Machine-learning estimates, not calculations

crystal; functional; remark; ideal work of separation [J/m2]
film of tantalum arsenide (103) on praseodymium dihydride (111); ML-estimated r²SCAN+rVV10; -; 1.77
Pm-3m VRh3(100) on Pnma BiCuS2(001); ML-estimated r²SCAN+rVV10; this method failed a lab check: work of separation; 2.6
film of V3B4(001) on SrMg2As2(10-11); ML-estimated r²SCAN+rVV10; this method failed a lab check: work of separation; 1.53
strontium(001) coating on zinc metatitanate (0001) (ilmenite type); ML-estimated r²SCAN+rVV10; this method failed a lab check: a work of adhesion's change between two substrates; 1.9